Estimates for ideal, clean interfaces

tetragonal Pd4S(100)/hexagonal Hf(10-10)
functional: estimated r2SCAN+rVV10
work of separation W_sep: 5.1 J/m²

cubic YB12(110)/hexagonal NaO(10-10)
functional: estimated r2SCAN+rVV10
remark: this method failed a lab check: work of separation
work of separation W_sep: 3.3 J/m²

hexagonal Cd(0001)/Cu3Au-type NbIr3(110)
functional: estimated r2SCAN+rVV10
work of separation W_sep: 3.2 J/m²

orthorhombic Hf3AlN(010)/monoclinic Y2SiO5(20-1)
functional: estimated r2SCAN+rVV10
remark: this method failed a lab check: work of separation
work of separation W_sep: 1.9 J/m²

cubic PtSn2(110)/cubic CdTe(110)
functional: estimated r2SCAN+rVV10
remark: this method failed a lab check: work of separation
work of separation W_sep: 0.7 J/m²

rhombohedral Ni3Se2(01-12)/orthorhombic perovskite SrNbO3(100)
functional: estimated r2SCAN+rVV10
work of separation W_sep: 2 J/m²

Fd-3m LaRu2(111) on Cmce KO(111)
functional: estimated r2SCAN+rVV10
remark: this method failed a lab check: work of separation
work of separation W_sep: 1.5 J/m²

rhombohedral Ti5Al2C3(0001)/hexagonal Re(0001)
functional: estimated r2SCAN+rVV10
work of separation W_sep: 5.2 J/m²